| crystal | space group | functional | band strength A of the most intense IR absorption [km/mol] |
|---|---|---|---|
| triclinic C24H30N2O6 | #1 | ML-r2SCAN | 1353 |
| Ho2TiMn4Zn2O11 | R3 | ML-r2SCAN and HSE06 | 3595 |
| TaH20C24O7 | C2/m | ML-r2SCAN+rVV10 and HSE06 | 2281 |
| GeIrTe | Pbca | ML-r2SCAN | 176 |
| tetragonal Al5AgTe4Se4 | #111 | ML-r2SCAN+rVV10 and r2SCAN | 1703 |
| BaMgV2GeO9 | Pnma | ML-r2SCAN | 1713 |
| CaY2SnO6 | R3 | ML-r2SCAN+U and HSE06 | 2287 |
| C8H4KNO2 | P21/c | ML-r2SCAN | 1047 |
| triclinic Sr6Te2WO12 | #2 | ML-r2SCAN | 2245 |
| Ba2CaWO6 | Cm | ML-r2SCAN | 1541 |
| tetragonal Al3Na2KN4 | #139 | ML-r2SCAN | 2745 |
| triclinic LuMnSe2O6Cl | #2 | ML-r2SCAN+U and HSE06 | 1246 |